Estimated by a model fitted to DFT

Q: What does ML-predicted HSE06 give for one O atom in place of a host C atom with S on the Si sublattice as its nearest neighbour in 4H-SiC (remark: shallow levels aren't counted)?
A: The depth of the +1/0 level below the CBM is 0.76 eV.

Q: What does ML-HSE06 give for an extra, interstitial Cu atom beside W substituting for Hf in monoclinic HfO2 (remark: shallow levels aren't counted)?
A: The transition level above valence band (-1/-2) is 5.02 eV.

Task: estimate the estimated HSE06 result for a complex of beryllium in place of one aluminum atom and titanium at an aluminum site in alpha-Al2O3 [R-3c].
Answer: binding energy (positive if they attract) (Be_Al(-1) + Ti_Al(-1) → Be_Al–Ti_Al(-2)) -0.37 eV

Q: What does ML-estimated HSE06 give for a Sr atom occupying a Si site beside C replacing a Si atom in α-quartz SiO2?
A: The binding energy for all-neutral constituents is 1.93 eV.

Task: estimate the estimated HSE06 result for an interstitial O atom paired with the Mg-on-Zr substitution at nearest-neighbour distance in monoclinic ZrO2 [P21/c].
Answer: binding energy of the 0 complex 1.25 eV

Task: estimate the ML-predicted HSE06 result for the Be_i defect paired with one Ga atom in place of a host Zr atom at nearest-neighbour distance in HfZrO4 [Pc] (an ordered alloy).
Answer: binding energy (positive if they attract) (Ga_Zr(-1) + Be_i(+2) → Ga_Zr–Be_i(+1)) 1.06 eV

Q: What does ML-estimated HSE06 give for Se on Si's site next to interstitial Mn in diamond cubic Si [Fd-3m] (remark: shallow levels aren't counted)?
A: The +2/+1 level below the conduction band minimum is 0.96 eV.

Task: estimate the ML-estimated r2SCAN result for Nb migration by the vacancy mechanism in CaF2 [Fm-3m] (fluorite-type, on Ca's site, paired with a vacancy of Ca, charge -2).
Answer: migration energy 2.29 eV